These calculated values have been blurred a little, so none is exact

beta-Si3N4 (P63/m), boron on the silicon site next to phosphorus on the silicon site | approximate HSE06 | binding energy of the complex formed via B_Si(0) + P_Si(+1) → B_Si–P_Si(+1) 0.08 eV
wurtzite GaN, nearest-neighbour configuration of Mg substituting for Ga and the Ca_Ga substitutional defect | approximate HSE06 | charge-conserving binding energy for Ca_Ga(-1) + Mg_Ga(-1) → Ca_Ga–Mg_Ga(-2) -0.23 eV
zinc-blende GaP (F-43m), complex of Te at a P site and a V_Ga vacancy | approximate HSE06 (remark: v_Ga can rearrange into a lower defect) | binding energy (positive if they attract) (Fermi level at mid-gap) 2.09 eV
α-Ge, Sb atom occupying a Ge site beside Ga on the Ge site | approximate HSE06 | binding energy when E_F lies at mid-gap 0.54 eV
C (Fd-3m), Be on C's site next to interstitial C | approximate HSE06 | charge-conserving binding energy for Be_C(-2) + C_i(0) → Be_C–C_i(-2) 0.84 eV
bixbyite In2O3, Al on In's site next to Mg on In's site | approximate HSE06 | binding energy of the neutral pair 0.13 eV
diamond cubic Si (Fd-3m), Cr at an interstitial site with the In-on-Si substitution as its nearest neighbour | approximate HSE06 | fixed-charge binding energy for In_Si(0) + Cr_i(+1) → In_Si–Cr_i(+1) 0.54 eV
bixbyite Sc2O3, complex of an O vacancy and a vacant Sc site | approximate HSE06 | binding energy of the neutral pair 6.61 eV
zinc-blende GaAs (F-43m), nearest-neighbor pair of B at a Ga site and As replacing a Ga atom | approximate HSE06 | binding energy (positive if they attract) (Fermi level at the valence band's top) 0.01 eV
monoclinic HfO2, S_O substitution beside fluorine replacing an oxygen atom | approximate HSE06 (remark: a level of F_O–S_O may be missing) | binding energy in the neutral charge state -0.24 eV
bulk 2H-MoS2, P in place of one S atom beside Cl on the S site | approximate HSE06 | pair binding energy at total charge -1 -0.17 eV
h-BN (P63/mmc), Al occupying one B site and a single Si atom replacing B on neighbouring sites | approximate HSE06 | energy lowering upon pairing, Al_B(0) + Si_B(+1) → Al_B–Si_B(+1) 0.19 eV
bixbyite Y2O3, Ge on Y's site next to Zr on Y's site | approximate HSE06 | binding energy (attraction positive) for Ge_Y(-1) + Zr_Y(+1) → Ge_Y–Zr_Y(0) 0.58 eV
corundum (Al2O3), first-neighbour pair formed by Ga occupying one Al site and the Hf_Al substitutional defect | approximate HSE06 | charge-neutral pair binding energy -0.07 eV
Si2N2O (Cmc21), N replacing an O atom beside C replacing a N atom | approximate HSE06 | binding energy (positive if they attract) (C_N(0) + N_O(+1) → C_N–N_O(+1)) 0.86 eV
β-Ga2O3, Ca-on-Ga substitution adjacent to the Li_Ga substitutional defect | approximate HSE06 | binding energy (positive if they attract) (Ca_Ga(-1) + Li_Ga(0) → Ca_Ga–Li_Ga(-1)) 0.98 eV
4H-SiC, O on C's site next to a vacancy of C | approximate HSE06 | binding energy (attraction positive) for O_C(+2) + v_C(+2) → O_C–v_C(+4) -1.76 eV
baddeleyite (ZrO2), nearest-neighbor pair of substitutional niobium on the zirconium sublattice and nitrogen in place of one oxygen atom | approximate HSE06 | binding energy (positive if they attract) (Fermi level at mid-gap) 0.83 eV
wurtzite AlN (P63mc), Ge_Al-O_N pair | approximate HSE06 | complex binding energy with E_F at mid-gap -0.92 eV
zinc-blende InP, complex of Mg substituting for In and a H_i interstitial | approximate HSE06 | binding energy (positive if they attract) (between neutral defects) 1.97 eV
α-quartz SiO2, complex of Hf on the Si sublattice and As substituting for Si at nearest-neighbour separation | approximate HSE06 (remark: As_Si–Hf_Si(-1) has rearranged away from the named sites; the host may rearrange around As_Si–Hf_Si(-1)) | binding energy (positive if they attract) (As_Si(-1) + Hf_Si(0) → As_Si–Hf_Si(-1)) 1.43 eV
rutile GeO2 (P42/mnm), As_Ge-V_Ge complex | approximate HSE06 (remark: As_Ge–v_Ge(+1) can rearrange into a lower defect; the host may rearrange around As_Ge–v_Ge(+1); As_Ge–v_Ge can rearrange into a lower defect; v_Ge(0) can rearrange into a lower defect; the host may rearrange around v_Ge(0); v_Ge can rearrange into a lower defect) | binding energy (positive if they attract) (As_Ge(+1) + v_Ge(0) → As_Ge–v_Ge(+1)) 0.07 eV
hafnon, HfSiO4, B on the Si sublattice directly beside the H_i defect | approximate HSE06 | Fermi-level-dependent binding energy at mid-gap 1.31 eV
wurtzite ZnO (P63mc), first-neighbour pair formed by F substituting for O and one Al atom in place of a host Zn atom | approximate HSE06 | neutral binding energy -0.71 eV